Surrogate-model predictions

According to surrogate HSE, a defect pair of magnesium replacing molybdenum and selenium replacing sulfur (Mg_Mo–Se_S) in 2H-MoS₂ in P6₃/mmc, hexagonal has a binding energy (positive if they attract) (between neutral defects) of 0.31 eV.
At the ML-estimated HSE level, a defect pair of beryllium replacing indium and molybdenum replacing indium (Be_In–Mo_In) in cubic In₂O₃ shows a binding energy (positive if they attract) (Be_In(-1) + Mo_In(+2) → Be_In–Mo_In(+1)) of 1.04 eV.
According to ML-estimated HSE, interstitial Fe next to interstitial H in θ-Al2O3 in C2/m has a binding energy (positive if they attract) (Fe_i(0) + H_i(-1) → Fe_i–H_i(-1)) of 0.33 eV.
According to ML-predicted HSE, Sr on Ga's site next to interstitial N in wurtzite GaN in P63mc has a binding energy (positive if they attract) (Sr_Ga(0) + N_i(+2) → Sr_Ga–N_i(+2)) of 1.79 eV.
According to ML-predicted HSE, a defect pair of calcium replacing hafnium and sulfur replacing oxygen (Ca_Hf–S_O) in HfZrO₄ in Pc, monoclinic (an ordered alloy) has a binding energy (positive if they attract) (Ca_Hf(-2) + S_O(0) → Ca_Hf–S_O(-2)) of 0.21 eV.
At the ML-HSE level, Se on Si's site next to interstitial Cu in diamond cubic Si in Fd-3m shows a binding energy (positive if they attract) (Se_Si(+1) + Cu_i(+1) → Se_Si–Cu_i(+2)) of -0.14 eV.
According to surrogate HSE, Ca on Al's site next to Sr on Al's site in wurtzite AlN in P63mc has a binding energy (positive if they attract) (Ca_Al(0) + Sr_Al(0) → Ca_Al–Sr_Al(0)) of 0.45 eV.
At the surrogate HSE level, a defect pair of aluminum replacing cerium and the lithium interstitial (Al_Ce–Liᵢ) in ceria (CeO₂) in Fm3̄m, cubic shows a binding energy (positive if they attract) (Al_Ce(-1) + Li_i(+1) → Al_Ce–Li_i(0)) of 0.81 eV.
According to ML-predicted HSE, a defect pair of a missing carbon atom and the nickel interstitial (V_C–Niᵢ) in 4H-SiC has a binding energy (positive if they attract) (Fermi level at the valence band's top) of 0.14 eV.
According to ML-estimated HSE, a defect pair of the hydrogen interstitial and the manganese interstitial (Hᵢ–Mnᵢ) in monoclinic ZrO₂ has a binding energy (positive if they attract) (H_i(-1) + Mn_i(0) → H_i–Mn_i(-1)) of 0.36 eV.
At the ML-HSE level, a defect pair of the lithium interstitial and the vanadium interstitial in CuAu-I ordered InGaAs₂ (an ordered alloy) shows a binding energy (positive if they attract) (Li_i(+1) + vanadium_i(+2) → Li_i–vanadium_i(+3)) of -0.42 eV.
At the ML-HSE level, a defect pair of tin replacing tungsten and a tungsten-on-selenium antisite (Sn_W–W_Se) in 2H-WSe₂ in P6₃/mmc, hexagonal shows a binding energy (positive if they attract) (between neutral defects) of 0.08 eV.
According to ML-predicted HSE, a defect pair of molybdenum replacing gallium and silicon replacing gallium (Mo_Ga–Si_Ga) in monoclinic Ga₂O₃ has a binding energy (positive if they attract) (Mo_Ga(+2) + Si_Ga(+1) → Mo_Ga–Si_Ga(+3)) of -0.62 eV.
At the ML-predicted HSE level, Fe on Ga's site next to Sn on Ga's site in zinc-blende GaP in F-43m shows a binding energy (positive if they attract) (between neutral defects) of 1.79 eV.
According to ML-HSE, N on O's site next to interstitial Si in α-quartz SiO2 in P3221 has a binding energy (positive if they attract) (between neutral defects) of 3.28 eV.
According to estimated HSE, As on C's site next to I on C's site in C in Fd-3m has a binding energy (positive if they attract) (Fermi level at the conduction band's bottom) of 2.58 eV.
At the ML-HSE level, a defect pair of tin replacing hafnium and the manganese interstitial (Sn_Hf–Mnᵢ) in monoclinic HfO₂ in P2₁/c, monoclinic shows a binding energy (positive if they attract) (Sn_Hf(0) + Mn_i(-1) → Sn_Hf–Mn_i(-1)) of 0.46 eV.
At the surrogate HSE level, C on Sb's site next to N on Sb's site in zinc-blende GaSb in F-43m shows a binding energy (positive if they attract) (C_Sb(-1) + N_Sb(0) → C_Sb–N_Sb(-1)) of -0.19 eV.
At the ML-HSE level, B on In's site next to P on In's site in zinc-blende InP in F-43m shows a binding energy (positive if they attract) (B_In(0) + P_In(+1) → B_In–P_In(+1)) of 0.12 eV.
According to ML-HSE, a defect pair of fluorine replacing arsenic and the lithium interstitial (F_As–Liᵢ) in zinc-blende AlAs in F4̄3m, cubic has a binding energy (positive if they attract) (Fermi level at the conduction band's bottom) of 1.56 eV.
According to ML-HSE, a defect pair of selenium replacing oxygen and selenium replacing oxygen (Se_O–Se_O) in rutile SnO₂ has a binding energy (positive if they attract) (between neutral defects) of 0.29 eV.
According to ML-HSE, a defect pair of hafnium replacing yttrium and tin replacing yttrium (Hf_Y–Sn_Y) in C-type Y₂O₃ has a binding energy (positive if they attract) (Fermi level at the conduction band's bottom) of 0.39 eV.
At the ML-predicted HSE level, a defect pair of lithium replacing lanthanum and the potassium interstitial (Li_La–Kᵢ) in A-La₂O₃ shows a binding energy (positive if they attract) (between neutral defects) of 4.67 eV.
According to ML-predicted HSE, a defect pair of hafnium replacing magnesium and the chromium interstitial (Hf_Mg–Crᵢ) in rock-salt MgO has a binding energy (positive if they attract) (Fermi level at mid-gap) of -0.75 eV.